Calculated results with some random noise added

approximate DFT-HSE06 gives Al on Si's site next to interstitial O in beta-Si3N4 (P63/m) (remark: the host may rearrange around O_i(-2)) a complex binding energy (> 0 is attractive) for EF at midgap of -0.74 eV.